Rough figures, taken from calculations and perturbed at random.

Property: energy of the highest saddle point for an impurity jump; system: vacancy-mediated sulfur diffusion on the oxygen sublattice in La₂O₃ (P3̄m1, hexagonal, q=0) (remark: At the highest saddle the closed shell isn't the lowest electronic state; In r2SCAN a state with 2 unpaired electrons is lower at the lowest form or the saddle, and no path was calculated in it); approximate r2SCAN value: about 3.23 eV.
System: a MoₓW₁₋ₓS₂ (x = 0.75)/GaSe van der Waals heterostructure; functional: approximate r2SCAN+rVV10 with HSE06 band edges; conduction band offset Ec(Mo₀.₇₅W₀.₂₅S₂) − Ec(GaSe): -0.4 eV.
Result for Hf on Y's site next to N on O's site in cubic Y2O3 (Ia-3), approximate r2SCAN level, ΔE relative to the closest pair (lowest found, q = 0, d = 4.0 Å): about 0.40 eV.
In the case of a defect pair of a zirconium atom occupying a scandium lattice site and the oxygen vacancy in C-type Sc₂O₃ (remark: at or just beyond a band edge in HSE06), the charge-state transition level (−2/−3) under the CBM from approximate HSE06 is about -0.46 eV.
If approximate r2SCAN is used for a defect pair of a substitutional tellurium dopant and a substitutional tellurium dopant in Si, the resulting Eb ((Te_Si-Te_Si)•• formed from Te_Si• + Te_Si•, energy cost of separating the pair) is 0.87 eV.
